Estimates, from a fitted model

# ML-estimated volume per atom [Å³]; ML-estimated energy of formation [eV/atom]
O₁₁RbUV₃ 15.94 -2.65
BFe₁₂Ge₄Th₆ (Im-3m, no. 229) 16.59 -0.40
NScU 16.53 -1.21
Ni3CePu4 (I4/mcm) 20.7 -0.28
AcCo₅H₃KO₁₁ 10.22 -1.64
AmBaO₅Rb 17.28 -2.41
HO₅TbU 13.19 -3.09
Rb4UGe8O20 15.48 -2.20
AlPo₂ (P4/mmm, no. 123) 32.6 -0.25
ThPd5 17.37 -0.62
UHPdPbO5 13.78 -1.95